Machine-learning estimates, not calculations

Calculations on P42/mnm TiO2(100) on P-3m1 Ho2O2Se(01-11) with ML-estimated r2SCAN+rVV10 yield an interfacial work of separation of 0.9 J m-2.